Output of a DFT surrogate for possibly hypothetical materials (not simulated directly)

Crystal & Symmetry & Theory & Remark & Result \\
\hline
monolayer ZrSe3 on Co(0001) & - & ML-r²SCAN+rVV10 with HSE06 band edges & this method failed a lab check & ΦBn 0.20 eV \\
Be in Al at 400 K & - & ML-r2SCAN & - & grain-boundary segregation free energy ΔG_seg -0.39 eV \\
CaBeZn₂CuP₇ & P2₁/c & ML-r2SCAN & - & modulus of elasticity in shear 47.0 GPa \\
Lu₅Si₃/CdS (101̄0) metal-semiconductor junction & - & ML-r2SCAN & - & energy per unit interface area -1.63 J/m² \\